Machine-learned estimates follow: all values approximate what the named method would give, and none is a calculation or measurement. Some random noise has been added.

Our ML-hybrid DFT (HSE06) estimate of the binding energy of the complex (isolated defects minus complex) for neutral pair from neutral constituents for the Br(Si)–Zn(Ge) center in zinc-blende SiGe (alloy with ordered site occupancy) is about 2.44 eV.
The table lists the ML-hybrid DFT (HSE06) pair binding energy for neutral pair from neutral constituents (positive if bound) for the (Hf_Si + Be_Si) complex in Si as 1.3 eV.
Turning to Mo(110) in contact with MnP-type PtSi(111) across an interface containing Cl at an areal density of 6.8 nm^-2 (remark: not checked against measurements), the ML-DFT (r2SCAN) relaxed work of separation (impurity left on the energetically preferred surface) amounts to about 0.1 J/m².
Result for a film of Tl(0001) on rhombohedral MoB2-type MoB2(01-12) with 12.4 atoms of H per square nanometre at the interface (remark: not checked against measurements), ML-DFT (r2SCAN) level, relaxed adhesion energy (work per area to split the interface, minimized over which surface keeps the impurity): about 0.5 J/m².
ML-DFT (r2SCAN) predicts the segregation energy (dopant energy at the best interface site minus that inside the semiconductor) for an extra C atom between lattice sites where IrGe (MnP type) meets Ge(110) (remark: an idealized interface) to be -2.3 eV.
Within the ML-hybrid DFT (HSE06) approximation, the binding energy Eb (isolated defects minus complex) for neutral pair from neutral constituents for interstitial Cr next to interstitial Sc in diamond cubic Si (Fd-3m) takes the value 1.0 eV.
Question: For diamond-cubic Ge (Fd-3m) containing one Mn atom in an interstitial position attached to a vacancy decorated with four Be on adjacent substitutional sites (remark: all defects neutral), what is the binding energy of the added interstitial in ML-hybrid DFT (HSE06)? Answer: 2.1 eV.
The ML-DFT (r2SCAN) result for the bulk-to-interface transfer energy (dopant energy at the best interface site minus that in the semiconductor) of the B_i defect located at the Si(001)/a-TaYO4 boundary (remark: an idealized interface; a learned potential made the glass) is -2.54 eV.
At the ML-DFT (r2SCAN) level, the segregation energy (best interface site versus semiconductor bulk, negative values favour pile-up) for the Cl_i defect placed at the Ti3Sb-on-SiGe(001) interface (remark: an idealized interface) is about -3.5 eV.
Estimated complex binding energy (positive means attraction) for neutral pair from neutral constituents for a defect pair of a gallium-on-germanium substitution and a sulfur-on-silicon substitution in zinc blende SiGe (chemically ordered alloy) (ML-hybrid DFT (HSE06)): about 1.9 eV.
The ML-r2SCAN+rVV10 number for the work of separation (relaxed, with the impurity staying on whichever surface gives the lower energy) of the interface between Pt(001) and O-terminated delafossite-type PdCoO2(0001) containing a sheet density of 1.2e15 B atoms per cm² (remark: this method has passed no lab check, and failed one on pairs that react) is about 3.9 J/m².
The entry for In on the Si sublattice at the plane of contact between a-Al2Mg2O5 and Si(001) (remark: an idealized interface; a learned potential made the glass) records the ML-DFT (r2SCAN) interfacial dopant segregation energy as about -0.67 eV.
Evaluating the trap binding energy (last interstitial only, all species neutral, positive if trapped) for interstitial Cu bound to a dopant-vacancy complex of composition N2V in Si with ML-hybrid DFT (HSE06) gives 2.7 eV.
Property: segregation energy (final minus initial energy as the dopant leaves the semiconductor interior for the best interface site); system: the Pt_i defect at the interface that Si(110) forms with ScAl3 (remark: an idealized interface); ML-DFT (r2SCAN) value: about -2.5 eV.
We report the ML-DFT (r2SCAN) energy of segregation (dopant at the optimal interface site minus dopant in the semiconductor) for interstitial Cu at the junction of Pd and SiGe(001) (remark: an idealized interface) as -1.9 eV.
Applied to an interface holding a sheet density of 3.6e14 O atoms per cm² between Pd(001) and rutile-type RuO2(100) (remark: this method has passed no lab check, and failed one on pairs that react), ML-r2SCAN+rVV10 gives the impurity-modified work of separation as about 1.95 J/m².
